Estimates, from a fitted model

Each compound, then its ML-estimated lattice constant a [Å]
CoEuAsF (P4/nmm, no. 129) 3.901